Within ML-r2SCAN+rVV10, amorphous HfC (atomic ratio Hf:C = 69:31, 3.013 g/cm3) (remark: a learned potential made the glass) is found to have a modulus of elasticity in tension of 212 GPa. amorphous Si₂₆.₂B₃.₈La₃.₁Zr₁.₄O₆₅.₅ was studied in ML-r2SCAN+rVV10 (remark: a learned potential made the glass), where its modulus of elasticity in tension equals 58 GPa. Within ML-r2SCAN+rVV10, amorphous Si–Sr–B–O–N (27.4 at.% Si, 7.4 at.% Sr, 6.1 at.% B, 34.9 at.% O and 24.3 at.% N) (remark: a learned potential made the glass) is found to have a modulus of elasticity in tension of 95 GPa. Within ML-r²SCAN, amorphous CaTiMgB (atomic ratio Ca:Ti:Mg:B = 64:25:6:5) (remark: a learned potential made the glass; the modulus is about 15% above a fully relaxed glass's) is found to have a modulus of elasticity in tension of 22.1 GPa. amorphous Zr₁₉.₅Al₉.₁Hf₆.₃O₆₅.₂ was studied in ML-r2SCAN+rVV10 (remark: a learned potential made the glass), where its modulus of elasticity in tension equals 145 GPa. amorphous InSbSe (atomic ratio In:Sb:Se = 9:23:68) was studied in ML-r2SCAN+rVV10 (remark: a learned potential made the glass), where its modulus of elasticity in tension equals 21.5 GPa. amorphous La–O–N (43.1 at.% La, 41.6 at.% O and 15.4 at.% N) was studied in ML-r2SCAN+rVV10 (remark: a learned potential made the glass), where its modulus of elasticity in tension equals 68 GPa. Within ML-r2SCAN+rVV10, amorphous HfSbTe (atomic ratio Hf:Sb:Te = 31:26:43) (remark: a learned potential made the glass) is found to have a modulus of elasticity in tension of 40.9 GPa. Within ML-r2SCAN+rVV10, amorphous SiAsSbS (atomic ratio Si:As:Sb:S = 24:6:4:66) (remark: a learned potential made the glass) is found to have a modulus of elasticity in tension of 12.2 GPa. amorphous Zr₁₄.₆Al₁₃.₅Ge₇.₅O₆₄.₄ was studied in ML-r2SCAN+rVV10 (remark: a learned potential made the glass), where its modulus of elasticity in tension equals 127 GPa. Within ML-r2SCAN+rVV10, amorphous Ga28Se64Te8 (remark: a learned potential made the glass) is found to have a modulus of elasticity in tension of 24.0 GPa. amorphous GeSeS (atomic ratio Ge:Se:S = 14:38:48) was studied in ML-r2SCAN+rVV10 (remark: a learned potential made the glass), where its modulus of elasticity in tension equals 11.3 GPa. amorphous MoBC (atomic ratio Mo:B:C = 53:40:7) was studied in ML-r²SCAN (remark: a learned potential made the glass; the modulus is about 15% above a fully relaxed glass's), where its modulus of elasticity in tension equals 275 GPa. amorphous In₁₄.₅Ga₁₄.₅Sn₉.₂O₆₁.₈ was studied in ML-r2SCAN+rVV10 (remark: a learned potential made the glass), where its modulus of elasticity in tension equals 117 GPa. Within ML-r2SCAN+rVV10, amorphous Hf₂₂.₁Ba₉.₈Ta₂.₅Si₁.₈O₆₃.₈ (remark: a learned potential made the glass) is found to have a modulus of elasticity in tension of 89 GPa. amorphous Ba₃₀.₅Si₉.₃Y₄.₄O₅₅.₈ was studied in ML-r2SCAN+rVV10 (remark: a learned potential made the glass), where its modulus of elasticity in tension equals 47.6 GPa.